Bi14O16(SeO4)5 (space group C2), C on O's site
functional: ML-r2SCAN with HSE06 band edges
remark: further charges may be stable
transition level above valence band (0/-1): 2.4 eV

Tl(0001) on YTaO4(010) (M′-fergusonite structure)
functional: ML-r2SCAN+rVV10 with HSE06 band edges
electron barrier: 0.9 eV

NiSbTe (space group C2/m, No. 12)
functional: ML-DFT-r2SCAN
remark: without LO-TO splitting
top optical phonon: 231 cm⁻¹

β-Al₁.₂₅In₀.₂₅Ga₀.₅O₃/β-(In₀.₂₅Ga₀.₇₅)₂O₃ heterojunction, coherently strained to (001)-oriented β-Ga₂O₃
functional: an ML model of a dielectric-dependent hybrid + spin-orbit coupling
remark: this method failed a lab check
electron barrier from the first layer into the second: -1.0 eV

Si-Zr-Ba-O glass (cation ratio Si:Zr:Ba = 62:34:4)
functional: ML-r2SCAN+rVV10
remark: a learned potential made the glass
density: 3.4 g/cm³

arsenic-sulfur glass (43 at.% As and 57 at.% S)
functional: ML-r2SCAN+D3
remark: a learned potential made the glass
formation energy: -0.1 eV/atom

SrSiO3 (space group P63/mmc), (11-24) surface
functional: ML-DFT-r2SCAN
ionization potential: 5.5 eV

chalcopyrite copper indium telluride, Pt atom occupying an In lattice site
functional: ML-DD-RSH-CAM
remark: further charges may be stable
transition level above valence band (0/-1): 0.5 eV

tantalum carbide (100) contact to 1L-ZrNCl
functional: ML-r2SCAN+rVV10
unrelaxed work of separation: 0.7 J/m²

Y₆Sc₆Cu₂IrPdPt₂(122) (space group Amm2, No. 38)
functional: ML-DFT-r2SCAN
work function: 3.2 eV

YPdCr3Ge (space group Cmcm), (112) surface
functional: ML-DFT-r2SCAN
work function: 3.9 eV

Na₅Sc₁₂As₂₀(201) (space group C2/m, No. 12)
functional: ML-DFT-r2SCAN
surface energy: 0.6 J/m²

Si-Ta-Al-O glass (cation ratio Si:Ta:Al = 43:41:16)
functional: an ML model of a learned potential
density: 4.2 g/cm³

silver-tellurium glass (41 at.% Ag and 59 at.% Te)
functional: ML-r2SCAN+rVV10
remark: a learned potential made the glass
density: 7.3 g/cm³

Hg₂C₂N₃H₃F₅ (space group C2/c, No. 15)
functional: ML-r2SCAN+U and HSE06
static permittivity: 8

VPt₂/aluminum arsenide (001)
functional: ML-DFT-r2SCAN
interface energy: 0.5 J/m²